{"compound": "cesium hafnium oxide (Cs4Hf5O12)", "space_group": "No. 164", "method": "ML-r²SCAN", "valence-band hole effective mass [mₑ]": 3.4}
{"compound": "sodium molybdenum oxide (Na6MoO6)", "space_group": "No. 148", "method": "ML-r²SCAN", "valence-band hole effective mass [mₑ]": 14.1}
{"compound": "CsPa(VO4)2", "space_group": "P-3m1", "method": "ML-r²SCAN", "valence-band hole effective mass [mₑ]": 3.3}
{"compound": "LiBF4·H2O", "space_group": "No. 52", "method": "ML-r²SCAN", "valence-band hole effective mass [mₑ]": 18.0}
{"compound": "Na2LiPaSe4", "space_group": "P2/m", "method": "ML-r2SCAN+rVV10", "valence-band hole effective mass [mₑ]": 1.43}
{"compound": "PbMnTeO6", "space_group": "P312", "method": "ML-r2SCAN+U", "valence-band hole effective mass [mₑ]": 1.07}
{"compound": "H2C3I2Br2N3O2", "space_group": "No. 2", "method": "ML-r2SCAN+rVV10", "valence-band hole effective mass [mₑ]": 2.61}
{"compound": "Ga2BAs3O12", "space_group": "No. 176", "method": "ML-r²SCAN", "valence-band hole effective mass [mₑ]": 8.6}